Estimated by a model fitted to DFT

compound; method; remark; work of separation [J/m²]
Nb₂₁S₈(110) [I4/m]/Cr₂AlC(0001) [P6₃/mmc] stack; estimated r2SCAN+rVV10; -; 4.39
NaI(100) [Fm-3m]/FeF₂(001) [P4₂/mnm] stack; estimated r2SCAN+rVV10; -; 0.92
Ru₅Si₃(110) [Pbam]/Sr₂Ta₂O₇(010) [Cmcm] stack; estimated r2SCAN+rVV10; this method failed a lab check: work of separation; 1.36
Zr₂Ni(110) [I4/mcm]/PdCu₃(100) [Pm-3m] stack; estimated r2SCAN+rVV10; -; 3.87
NbTe₄(100) [P4/mcc]/LaSe(100) [Fm-3m] stack; estimated r2SCAN+rVV10; -; 1.23
CsF(110) [Fm-3m]/GeO₂(10-11) [P3₁21] stack; estimated r2SCAN+rVV10; -; 0.44
TaAs(103) [I4₁md]/PdCoO₂(01-12) [R-3m] stack; estimated r2SCAN+rVV10; -; 1.46
TaN(10-10) [P-6m2]/BaH₂(100) [Pnma] stack; estimated r2SCAN+rVV10; this method failed a lab check: work of separation; 1.29
Fm-3m Co2FeAl(111) on Fm-3m Co2MnSi(111); estimated r2SCAN+rVV10; -; 6.35
NbO(100) [Pm-3m]/Sr₂Nb₅O₉(001) [P4/mmm] stack; estimated r2SCAN+rVV10; -; 3.74
ScPt(110) [Pm-3m]/SrSi₆N₈(100) [Imm2] stack; estimated r2SCAN+rVV10; this method failed a lab check: work of separation; 2.29
K₂Se(111) [Fm-3m]/ZrO₂(111) [Fm-3m] stack; estimated r2SCAN+rVV10; -; 0.3
LaMg₃(100) [Fm-3m]/BaSb₂O₆(10-12) [P-31m] stack; estimated r2SCAN+rVV10; this method failed a lab check: work of separation; 3.36
Sb(0001) on Pd2Si(10−11) (Fe2P structure); estimated r2SCAN+rVV10; this method has passed no lab check, and failed one on pairs that react; 1.18
BN(110) [F-43m]/KLaO₂(10-14) [R-3m] stack; estimated r2SCAN+rVV10; -; 0.78
Ag₃Sn(001) [Pmmn]/TaN(10-11) [P-62m] stack; estimated r2SCAN+rVV10; -; 1.78